Formula	Symmetry	Functional	me* in the ab plane [m₀]
tetragonal MgCdSi2P4	I-4	ML-DFT-r2SCAN	0.34